Estimated by a model fitted to DFT

1. orthorhombic ZrGe2(010) covered by tetragonal CoSn2(110): surrogate r²SCAN+rVV10 separation work 1.98 J m⁻²